| Crystal | Space group | Functional | Enthalpy of formation [eV per atom] |
|---|---|---|---|
| orthorhombic LaSnGe | Cmcm | ML-r²SCAN+rVV10 | -0.75 |